Estimates from a network trained on simulations (not first-principles results).

Task: estimate the ML model of a learned potential result for melt-quenched amorphous gallium-germanium-oxygen (20 at.% Ga, 24 at.% Ge and 56 at.% O).
Answer: mass density (ρ) 3.97 g/cc